Surrogate-model predictions

At the ML-r²SCAN+rVV10 level, Immm Ti3B4(001) on P213 PdGa(100) shows a work of separation of 3 J/m^2.